ML estimates for possibly hypothetical materials.

* SmMn4Co8 [I4/mmm]: ML-r²SCAN imaginary part of the dielectric constant due to interband transitions at 3 eV 17
* Sr3Ag2Ge7 [R-3m]: ML-r²SCAN imaginary part of the dielectric constant due to interband transitions at 3 eV 13